Machine-learning estimates, not calculations

ML-predicted r²SCAN+rVV10 run on rhombohedral LaCuO2(01-12) deposited on orthorhombic MgB4(101) finished: work of separation = 1.61 J/m²
ML-predicted r²SCAN+rVV10 run on hexagonal Be(0001) deposited on orthorhombic Nb2C(100) finished: work of separation = 3.67 J/m²